{"compound": "praseodymium oxybromide (PrOBr)", "space_group": "P4/nmm, No. 129", "system": "Se_{Br} center", "method": "ML-r2SCAN+rVV10 with HSE06 band edges", "remark": "further charges may be stable; 4f levels left out", "E(0/-) - E_VBM [eV]": 1.8}